Calculated results with some random noise added

We ran approximate HSE06 on Na on Cd's site next to interstitial H in zinc-blende CdTe and found that its association energy for Na_Cd(-1) + H_i(+1) → Na_Cd–H_i(0) is 0.37 eV.

When chlorine substituting for carbon next to vanadium substituting for silicon in 4H-silicon carbide is calculated with approximate HSE06, the binding energy (positive if they attract) (Cl_C(+2) + vanadium_Si(0) → Cl_C–vanadium_Si(+2)) is 2.24 eV.

When Cd on Ga's site next to P on N's site in wurtzite GaN (P63mc) is calculated with approximate HSE06 (remark: Cd_Ga–P_N(+4) can rearrange into a lower defect; Cd_Ga–P_N(+4) may not be converged; Cd_Ga–P_N can rearrange into a lower defect), the reaction energy gain for Cd_Ga(+1) + P_N(+1) + 2 h⁺ → Cd_Ga–P_N(+4) is 2.66 eV.